These calculated values have been blurred a little, so none is exact.

The value we adopt for the approximate r²SCAN (−2/0) level relative to the valence band maximum of the F–F complex (F_{O}–F_{O}) in hafnon (hafnium(IV) silicate) (remark: F_O–F_O(0) has rearranged away from the named sites; the host may rearrange around F_O–F_O(0); the host may rearrange around F_O–F_O(-2)) is 5.1 eV.
The approximate r²SCAN functional places the lowest energy found relative to the nearest-neighbour configuration for defects 4.4 Å apart in charge state -4 for C on O's site next to Mg on Zr's site in monoclinic ZrO2 (P21/c) at -0.8 eV.
We report the approximate r²SCAN E_seg (relative to bulk Si0.75Ge0.25) for Te replacing Ge or Si at the interface between Si0.75Ge0.25 and the Si(110) substrate (0.6×10¹⁴ per cm²) (remark: the alloy is an ordered stand-in) as about 0.05 eV.
Applied to the O–F complex (O_{i}–F_{O}) in cubic yttrium(III) oxide (remark: the host may rearrange around F_O–O_i(0)), approximate HSE gives the binding energy (isolated defects minus complex) for neutral defects as 3.2 eV.
The table lists the approximate HSE metastable (−6/−5) level's depth below the conduction band minimum for Ge on La's site next to a vacancy of La in hexagonal La2O3 (P-3m1) (remark: some electrons of Ge_La–v_La(-6) may be the host's own; Ge_La–v_La(-6) may not be converged; Ge_La–v_La can rearrange into a lower defect; the host may rearrange around Ge_La–v_La(-6)) as about 0.3 eV.
Turning to B on Si's site next to interstitial H in HfSiO4 (I41/amd), the approximate r²SCAN (−2/0) level relative to the valence band maximum amounts to 5.19 eV.
When the S-for-Ge substitution at plane 3, site 3 (3 Ge + 1 Si coordination) in a-Ti0.62(Si,Ge)0.38-on-Si0.5Ge0.5 contact sample 4 is treated with approximate HSE06+SOC, the segregation energy E_seg from the bulk is -1.41 eV.
For Ba in hcp Co at 600 K, the approximate r²SCAN segregation energy at the most favorable site is -1.09 eV.
[approximate HSE] The binding energy (isolated defects minus complex) for neutral defects for S on O's site next to interstitial H in β-Ga2O3 (C2/m) is 0.00 eV.
Note that the approximate r²SCAN (VASP, relaxed) segregation energy E_seg from the bulk for S substituting for Si in the amorphous Ti0.50(Si,Ge)0.50 film of a contact to Si0.5Ge0.5 (sample 4, site 2, 5 Ti and 2 Si neighbors) is -2.2 eV.
Q: What is the approximate r²SCAN (+1/+2) level relative to the valence band maximum for the vacancy–Sc complex (V_{O}–Sc_{Hf}) in hafnium dioxide (Pca21)? A: -0.20 eV.
